ML estimates for possibly hypothetical materials:

Crystal  Space group  Theory  Surface energy [J/m²]
BaSr6Ca6(10-11) surface  P6/mmm  ML-r²SCAN  0.43